Approximate values: calculated results with some random noise added.

System: the CaIr/Al₂O₃ interface (remark: a learned potential made the glass); functional: approximate r²SCAN; W_sep (unrelaxed): about 2.30 J m⁻².
The approximate HSE06 data give the trap level E_t − E_v (0/-1) for C on Si's site next to interstitial Na in alpha-quartz SiO2 (P3221) (remark: the host may rearrange around C_Si–Na_i(-1); C_Si–Na_i can rearrange into a lower defect) as 5.91 eV.
System: As substituting for Si next to P substituting for Si in low quartz (silicon dioxide) (remark: the host may rearrange around As_Si–P_Si(0)); functional: approximate HSE06; metastable trap level E_t − E_v (+1/0): 2.86 eV.
For Li as an interstitial at the interface of Si0.5Ge0.5 on Si(001) (1.69×10¹⁴ per cm²) (remark: the alloy is an ordered stand-in), the interface segregation energy with respect to a bulk-like site in Si₀.₅Ge₀.₅ at the approximate HSE06 level of theory is 0.01 eV.
Turning to Mg on Hf's site next to a vacancy of O in HfZrO4 (Pc, an ordered alloy), the approximate r²SCAN trap level E_t − E_v (-2/-4) amounts to 4.3 eV.
The approximate HSE06 data give the interface segregation energy with respect to a bulk-like site in In₀.₅Al₀.₅As for Mn in place of Al, Ga or In at the interface of In0.5Al0.5As on In0.5Ga0.5As(001) (1.44×10¹⁴ per cm²) as -0.07 eV.
Question: For the Sb₂TeSe₂(0001)/SmSI(0001) interface (remark: 4f levels left out), what is the conduction band offset ΔE_c (positive if lower in SmSI) in approximate r²SCAN+rVV10 with HSE06 band edges? Answer: -0.85 eV.
The short answer is that the approximate dielectric-dependent hybrid with spin–orbit coupling conduction band offset ΔE_c (positive if lower in K₀.₅Ag₀.₅SbO₃) for the Ag₀.₅K₀.₅SbO₃/KNb₀.₇₅Ta₀.₂₅O₃ heterojunction, strained to K₀.₅Ag₀.₅SbO₃ (001) (remark: this method failed a lab check: barrier for electrons) is 1.41 eV.
The approximate r²SCAN (Ansatz, on VASP's structure, k points: 4) number for the n-SBH change of the arsenic dopant replacing silicon at site 4 of atomic plane 3 (coordinated by 4 Si) at the interface between silicon and amorphous Ti₀.₅₀Si₀.₅₀, sample 14 is -0.08 eV.
Based on approximate LDA (VASP, on a learned potential's structure), the segregation energy normalized by the number of defects for a Σ5(210) Rh GB with O_i at site 1 is estimated at -1.8 eV.
System: Li substituting for Zn next to a Zn-site vacancy in cubic zinc(II) selenide (remark: Li_Zn–v_Zn can rearrange into a lower defect); functional: approximate r²SCAN; E_bind (> 0 is attractive) for (Li_{Zn}–V_{Zn})[-1] formed from Li_{Zn}[-1] + V_{Zn}[0]: 0.1 eV.
Approximate HSE06 metastable trap depth E_c − E_t (+1/0) for Si substituting for In next to an As-site vacancy in CuAu-type As₂GaIn (modeled as an ordered alloy) (remark: the host may rearrange around Si_In–v_As(0)): about 0.53 eV.
The approximate HSE06 E_bind (> 0 is attractive) for neutral pair from neutral constituents for Si substituting for Ga next to a Ga-site vacancy in zinc-blende gallium(III) arsenide (remark: v_Ga can rearrange into a lower defect) is 1.23 eV.
